ZnSb4Se7 [C2/m] by ML-r²SCAN → electronic dielectric permittivity εel (r2SCAN meta-GGA) 17.1
Mn2SnO4 [Imma] by ML-r²SCAN+U and HSE06 → high-frequency dielectric constant ε∞ 3.92
Br6 K2 Li2 Na1 Tl1 [P2/m] by ML-HSE06 → high-frequency dielectric constant ε∞ 2.96
Bi2MgS4 [Pnma] by ML-HSE06 → high-frequency dielectric constant ε∞ 8.2